Rough figures, taken from calculations and perturbed at random

Task: estimate the approximate HSE06 hybrid DFT result for the O vacancy in rhombohedral perovskite lanthanum aluminum oxide.
Answer: (+/2+) charge transition level above the VBM 3.11 eV

Q: What does approximate HSE06 hybrid DFT give for the Be–vacancy complex (Be_{Al}–V_{Al}) in w-aluminium nitride (remark: Be_Al–v_Al(-4) may not be converged; Be_Al–v_Al can rearrange into a lower defect)?
A: The (4-/3-) charge transition level above the VBM is 4.21 eV.

Task: estimate the approximate HSE06 hybrid DFT result for the S–Si complex (S_{C}–Si_{C}) in 4H-carborundum (space group P63mc).
Answer: (0/+) charge transition level above the VBM 2.57 eV

Task: estimate the approximate HSE06 hybrid DFT result for the Au–Na complex (Au_{Si}–Na_{i}) in c-elemental silicon (remark: at or just beyond a band edge in HSE06).
Answer: (+/2+) charge transition level above the VBM -0.03 eV

Q: What does approximate HSE06 hybrid DFT give for the B–vacancy complex (B_{Si}–V_{Si}) in zincblende SiGe (compositionally ordered alloy) (remark: B_Si–v_Si(-3) can rearrange into a lower defect; B_Si–v_Si can rearrange into a lower defect)?
A: The (3-/2-) charge transition level above the VBM is 1.08 eV.

Q: What does approximate HSE06 hybrid DFT give for the C–Mg complex (C_{Si}–Mg_{Si}) in β-trisilicon tetranitride (remark: some electrons of C_Si–Mg_Si(-4) may be the host's own; C_Si–Mg_Si(-4) may not be converged)?
A: The (4-/2-) charge transition level above the VBM is 4.81 eV.

Task: estimate the approximate HSE06 hybrid DFT result for Si on Hf's site next to Ta on Hf's site in monoclinic HfO2 (space group P21/c) (remark: some electrons of Si_Hf–Ta_Hf(-2) may be the host's own).
Answer: (2-/-) charge transition level above the VBM 5.3 eV

Task: estimate the approximate HSE06 hybrid DFT result for Sr on Hf's site next to Sr on Hf's site in HfZrO4 (space group Pc) (an ordered alloy) (remark: the host may rearrange around Sr_Hf–Sr_Hf(+1); a lower state of Sr_Hf–Sr_Hf(+1) may be missing; the host may rearrange around Sr_Hf–Sr_Hf(0)).
Answer: (0/+) charge transition level above the VBM 1.1 eV

Task: estimate the approximate HSE06 hybrid DFT result for the Hf–H complex (Hf_{Al}–H_{i}) in theta-aluminium oxide.
Answer: (0/2+) charge transition level above the VBM 3.17 eV

Task: estimate the approximate HSE06 hybrid DFT result for the N vacancy in wurtzite gallium(III) nitride.
Answer: (+/3+) charge transition level above the VBM 0.06 eV

Q: What does approximate HSE06 hybrid DFT give for Ga on Zr's site in monoclinic ZrO2 (space group P21/c) (remark: the host may rearrange around Ga_Zr(+1))?
A: The (0/+) charge transition level above the VBM is -0.13 eV.

Q: What does approximate HSE06 hybrid DFT give for the Al–Sn complex (Al_{Zn}–Sn_{Zn}) in B4 zinc(II) oxide?
A: The (+/3+) charge transition level above the VBM is 2.46 eV.

Task: estimate the approximate HSE06 hybrid DFT result for the Ge–vacancy complex (Ge_{C}–V_{C}) in cubic diamond (carbon).
Answer: acceptor ionization energy (-/0) 2.42 eV

Q: What does approximate HSE06 hybrid DFT give for the Sn–vacancy complex (Sn_{In}–V_{Zn}) in indium gallium zinc oxide (space group P2/m) (compositionally ordered alloy) (remark: the host may rearrange around Sn_In–v_Zn(+1); Sn_In–v_Zn can rearrange into a lower defect)?
A: The (-/+) charge transition level above the VBM is 0.59 eV.

Q: What does approximate HSE06 hybrid DFT give for the As–N complex (As_{Si}–N_{O}) in α-quartz silicon dioxide (remark: the host may rearrange around As_Si–N_O(-2))?
A: The (2-/0) charge transition level above the VBM is 5.99 eV.